# Neural-network predictions for possibly hypothetical materials

With ML-r²SCAN with HSE06 band edges, we obtain for silicon on the gallium site in Al₂GaAs₃ in Cc, No. 9 (at the chemical potential limit most favorable to the defect) (remark: further charges may be stable) a defect formation enthalpy with the Fermi energy at midgap of 0.43 eV.

Calculations on nitrogen on the sulfur site in Zn₄SeS₃ in R3m, No. 160 (at the chemical potential limit most favorable to the defect) with ML-r²SCAN with HSE06 band edges (remark: further charges may be stable) yield a defect formation enthalpy with the Fermi energy at midgap of 1.40 eV.

With ML-r²SCAN+rVV10 with HSE06 band edges, we obtain for interstitial H in SrCaSe2 in P4/nmm (in the growth that favours it most) (remark: further charges may be stable) a defect formation enthalpy with the Fermi energy at midgap of 2.01 eV.

Calculations on La on Y's site in Y3Au3Sb4 in I-43d (in the growth that favours it most) with ML-r²SCAN with HSE06 band edges (remark: further charges may be stable) yield a defect formation enthalpy with the Fermi energy at midgap of 0.04 eV.

Calculations on niobium on the titanium site in TiGeO₄ in Cmmm, No. 65 with an ML model of the study of a defect (r²SCAN, against HSE06's band edges) (remark: further charges may be stable) yield a ΔH_f of the defect at E_F = E_VBM + E_g/2 in its most favorable growth limit of -0.38 eV.

With ML-r²SCAN with HSE06 band edges, we obtain for interstitial hydrogen in AlMg₂CaN₃ in Ccce, No. 68 (at the chemical potential limit most favorable to the defect) (remark: further charges may be stable) a defect formation enthalpy with the Fermi energy at midgap of 0.96 eV.

Calculations on interstitial nickel in germanium monoxide in P2₁2₁2₁, No. 19 with an ML model of the study of a defect (r²SCAN, against HSE06's band edges) (remark: further charges may be stable) yield a ΔH_f of the defect at E_F = E_VBM + E_g/2 in its most favorable growth limit of 1.76 eV.

Calculations on interstitial H in Lu2MgS4 in Fd-3m with an ML model of the study of a defect (r²SCAN+rVV10, against HSE06's band edges) (remark: further charges may be stable) yield a ΔH_f of the defect at E_F = E_VBM + E_g/2 in its most favorable growth limit of 1.49 eV.